* Na$_{2}$PtO$_{2}$ [Immm, no. 71], T = 300 K: ML-r2SCAN lattice thermal conductivity 20.9 W/(m K)
* Sc$_{3}$Zn$_{2}$Si$_{2}$ [C2/m, no. 12]: ML-r2SCAN absorption of a small sphere in water (400 to 700 nm) 16.3 μm²/μm³